Properties predicted by machine learning for real and hypothetical materials (not calculations).

YGeBi (Cmcm) was studied in ML-r2SCAN+rVV10, where its imaginary part of the dielectric constant due to interband transitions at 2 eV equals 16.5.
Within ML-DFT (r2SCAN), Tl2Ru6Rh7O26 (C2/m) is found to have a magnetic polarization J of 0.010 T.
Ga5AuNi2 (P42/m) was studied in ML-DFT (r2SCAN), where its atomic volume equals 15.1 Å^3/atom.
Within ML-r2SCAN shifted to the HSE06 gap, NpHf9Ac3Sr2N18 (R32) is found to have a predicted blueshift of the absorption onset from the bandgap of 0.238 eV.
LaCu4Zn (F-43m) was studied in ML-DFT (r2SCAN), where its visible light transmission (VLT) through a 10 nm film equals 20.8 %.
AgSc(HfS3)2 (C2/c) was studied in ML-hybrid DFT (HSE06), where its optical refractive index equals 2.64.
PdV14C2N5 (P-4) was studied in ML-DFT (PBEsol), where its modulus of elasticity equals 344 GPa.
Pt7Fe2Al5Cs (P63/mmc) was studied in ML-DFT (r2SCAN), where its elastic constant C11 equals 208 GPa.
ZrMnSb4 (Cm) was studied in ML-DFT (r2SCAN), where its hyperbolic spectral bandwidth Δ(ħω) equals 0.000 eV.
Within ML-DFT (r2SCAN), Al4GaZn3La2 (P-4m2) is found to have a ħω_p (max) of 4.09 eV.
ScAuBaSe3 (P21/m) was studied in ML-r2SCAN+rVV10, where its energy offset between the first and second valence bands equals 0.535 eV.
Within ML-DFT (r2SCAN), Ga9GeBi2Au12 (Amm2) is found to have a visible light transmission (VLT) through a 10 nm film of 16.9 %.
Within ML-DFT (r2SCAN), Cu2InGa2 (P63/mmc) is found to have an imaginary part of the dielectric constant due to interband transitions at 0.5 eV of 72.
MnSm2BaO5 (P4/mbm) was studied in ML-DFT (r2SCAN), where its Debye temp. equals 407 K.
Within ML-r2SCAN+rVV10, Ga2CdTe2Se2 (C2) is found to have an atomic volume of 28.8 Å^3/atom.
Within ML-r2SCAN shifted to the HSE06 gap + SOC, BiCsH6 (R-3) is found to have a V-number of 7.9.